Within ML-DFT (r2SCAN), Cu6LuO8Cl (space group I-4m2) is found to have an enthalpy of formation of -1.2 eV atom⁻¹.
the a-SiO2/a-HfO2 interface with Zr–Tc oxide interlayer (cation ratio 75:25) was studied in ML-DFT (r2SCAN) (remark: a learned potential made the glass; this method failed a lab check; the HfO2 is largely crystalline), where its threshold-voltage change (ΔVTH) equals -0.21 V.
the O6Sn2Zr (041) surface (space group Cmmm) (from the bulk band edges) was studied in ML-DFT (r2SCAN), where its ionization energy equals 7.7 eV.
Within ML-DFT (r2SCAN), the C2Hf3Si (10-11) surface (space group P63/mmc) is found to have a surface energy γ of 2.3 J/m^2.
amorphous cobalt-niobium-tantalum alloy (85 at.% Co, 12 at.% Nb and 3 at.% Ta) was studied in ML-DFT (r2SCAN) (remark: a learned potential made the glass), where its ρ equals 9.3 g cm⁻³.
CaLiO9P3 (space group P-1) was studied in ML-DFT (r2SCAN), where its me* equals 0.6 m_e.
Within ML-DFT (r2SCAN), Ca8H3IrC6SN10 (space group P4/nmm) is found to have a mh of 1.5 m_e.
Within ML-r²SCAN+rVV10, monolayer α-In2Se3 (tetrahedral In down) on PtTe2 is found to have an ideal work of separation (unrelaxed) of 0.3 J/m^2.
Within ML-hybrid DFT (HSE06), the Pr_La defect in B3Ca4LaO10 (space group Cm) (remark: further charges may be stable; 4f levels left out) is found to have an acceptor ionization energy (0/−) of 5.6 eV.
the MgPr2Si2 (100) surface (space group P4/mbm) was studied in ML-DFT (r2SCAN), where its surface energy γ equals 1.2 J/m^2.
The (10-12) surface of La2BiSe (space group P63/mmc) was studied in ML-DFT (r2SCAN), where its E_vac − EF equals 2.8 eV.
Ba2NiPtO6 (space group Pmn21) was studied in ML-r²SCAN+U, where its shear modulus G equals 34 GPa.
La2S5Th (space group Pnma) (at 300 K) was studied in ML-DFT (r2SCAN), where its kL (no isotope scattering) equals 2.2 W m-1 K-1.
Within ML-r²SCAN+rVV10 with HSE06 band edges, monoclinic Te2O5(001) on top of zircon-type HfSiO4(110) is found to have a valence band offset Ev(film) − Ev(substrate) of 0.6 eV.
Within ML-DFT (r2SCAN), Al11Hf7Si10 (space group C2/m) is found to have an enthalpy of formation of -0.4 eV atom⁻¹.
A single arsenic impurity atom in C (space group P63/mmc) was studied in ML-r²SCAN+rVV10, where its E_sol relative to the pure solute element equals 6.1 eV.